Crystal, Space group, System, Functional, Remark, Result
Sb5O7I, P21/c, -, ML-r2SCAN, -, average electron effective mass 1.24 mₑ
ZnSiO3, C2/c, "(100) surface, from the bulk band edges", ML-HSE06, -, ionization energy 7.40 eV
ZnSc6N4, I4/mmm, -, ML-r2SCAN, -, E_form -1.64 eV atom⁻¹
Ag2Te2Se, C2/m, -, ML-r2SCAN+rVV10, -, shear modulus of elasticity 8.9 GPa
trigonal GeSn₂H, P3̄m1, -, ML-HSE06, -, estimated energy band gap 0.31 eV
monoclinic ZrHfSc₃ (110) surface, C2/m, -, ML-r2SCAN, -, vacuum work function 3.36 eV
hexagonal MnNa₆S₄ (101̄0) surface, P6₃mc, from the bulk band edges, ML-r2SCAN+rVV10, -, ionization energy 3.20 eV
tetragonal Y₂NiBMn₂, P4/nmm, -, ML-r2SCAN, -, shear modulus of elasticity 46.8 GPa
monoclinic GeNb₂O₆, C2/c, tin-on-niobium substitution, "an ML model of the study of a defect (r2SCAN, against HSE06's band edges)", further charges may be stable, defect formation energy at mid-gap under the most favorable growth conditions 0.62 eV
orthorhombic MnBa₂Te₃, Pnma, -, ML-r2SCAN, -, hole mass 2.05 mₑ
single-layer palladium disulfide on a nickel(111) electrode, -, -, ML-r2SCAN+rVV10, -, energy per unit area to separate the interface into unrelaxed slabs 2.01 J/m2
bilayer ZnHI, -, -, ML-r2SCAN+rVV10, this method failed a lab check, interlayer separation energy 0.201 J/m2
NbAu₂/c-BN(001) Schottky junction, -, -, ML-r2SCAN with HSE06 band edges, this method failed a lab check, φ_Bn 3.06 eV
Y₃Ge₄(001) [Cmcm]/sodium fluoride (100) [Fm3̄m] interface, -, -, ML-r2SCAN+rVV10 with HSE06 band edges, this method failed a lab check, φ_Bn 1.65 eV
monoclinic MnTa₅, C2/m, -, ML-r2SCAN, -, intraband plasma frequency 5.80 eV
monoclinic SnTiO₄, P2/c, carriers: electrons, "ML-HSE06 with spin-orbit coupling where it matters, over all directions", -, average electron effective mass 1.43 mₑ